# Learned estimates of DFT results for known or invented materials (not first-principles results)

formula	space group	theory	formation energy with spin-orbit coupling [eV/atom]
Cs6Po2Se	Immm, orthorhombic	ML-r2SCAN+rVV10	-1.13
TiHgCBr2	R-3m, rhombohedral	ML-r2SCAN+rVV10	-0.73
Ba3In	Cmcm	ML-r2SCAN+rVV10	-0.31
ordered Mg0.75Hg0.25S	Pmn2_1, orthorhombic	ML-r2SCAN+rVV10	-1.30
ZrIn4Pd16Pt	P3m1, trigonal	ML-r2SCAN	-0.48
Nb3Ru5	Cmmm	ML-r2SCAN	-0.29
TaNb2Pt2Si10	R3m	ML-r2SCAN	-0.40
UZr3C4	I4/mmm	ML-r2SCAN	-0.77